Neural-network predictions (not calculations):

ML-r²SCANh predicts that Sr3Ga2O6 [P21] (remark: without LO-TO splitting) has a highest-frequency Γ mode without LO–TO splitting of 741 cm-1. ML-DFT (r2SCAN) gives RbH5P2O8 [C2/c] (remark: without LO-TO splitting) a highest-frequency Γ mode without LO–TO splitting of 3072 cm-1. ML-r²SCAN+rVV10 gives SiTeS4 [C2/m] (remark: without LO-TO splitting) a highest-frequency Γ mode without LO–TO splitting of 465 cm-1. ML-PBEsol+U gives Ca6Ir3O14 [P3] (remark: without LO-TO splitting) a highest-frequency Γ mode without LO–TO splitting of 741 cm-1.